Rough figures, taken from calculations and perturbed at random.

This section concerns a F–Mg defect pair (FO–MgTi) in rutile titanium(IV) oxide (remark: sensitive to the host's soft mode; the host may rearrange around F_O–Mg_Ti(+1)), whose transition level above valence band (+1/-1) in approximate HSE06 is about 0.25 eV.
Here the transition level above valence band (-3/-4) for a Li–Li defect pair (LiAl–LiAl) in w-aluminium nitride (remark: Li_Al–Li_Al(-4) may not be converged; Li_Al–Li_Al can rearrange into a lower defect) is given by approximate PBE0 as 4.5 eV.
For a La–Zn defect pair (LaAl–ZnAl) in α-aluminium oxide (No. 167) (remark: the host may rearrange around La_Al–Zn_Al(+2)), the transition level above valence band (+2/+1) at the approximate r2SCAN level of theory is -0.03 eV.
In this work, the transition level above valence band (-1/-3) for a C–H defect pair (C_O–H_i) in corundum (aluminium oxide) (remark: the host may rearrange around C_O–H_i(-3)) at the approximate HSE06 level is 7.92 eV.
